Machine-learning estimates, not calculations

According to surrogate HSE06, S on O's site next to interstitial F in polar orthorhombic HfO2 (remark: shallow levels aren't counted) has a E(+3/+1) − E_VBM of 1.64 eV.
At the ML-HSE06 level, a vacancy of O next to interstitial Cr in θ-Al2O3 (remark: shallow levels aren't counted) shows a 0/-1 level, VBM-referenced of 6.16 eV.